# Approximate values from a learned model for known or invented materials (not simulated directly)

tetragonal Au₂Pd₃V₄Y (#123)
functional: ML-r²SCAN
d ln M/d ln V: 1.7

RaCaTe2 (R-3m)
functional: ML-r²SCAN+rVV10 shifted to the HSE06 gap
refractive index n (λ = 589 nm): 2.6

orthorhombic Pd₈Ni₃Cu₃Mn₃La₃ (#51)
functional: ML-r²SCAN
DOS at the Fermi level (SOC included): 0.40 per eV per atom

hexagonal Cd₂Ag₃Rb (#191)
functional: ML-r²SCAN
absorptance averaged over the solar spectrum in the opaque limit: 25 %

rhombohedral Ga₄RhPd₂ (#166)
functional: ML-r²SCAN
−Re(ε)/Im(ε) at a wavelength of 633 nm: 0.2

Cs2WS4 (C2/m)
functional: ML-r²SCAN+rVV10 shifted to the HSE06 gap
long-wavelength refractive-index anisotropy: 0.03

Ca3Zn8Ga3 (Immm)
functional: ML-r²SCAN
−Re(ε)/Im(ε) at a wavelength of 633 nm: 0.6

amorphous Ta₀.₈₈Al₀.₁₂O₁.₃₉₅N₀.₆₅₇
functional: ML-r²SCAN+rVV10
remark: a learned potential made the glass
average bond length: 2.00 angstrom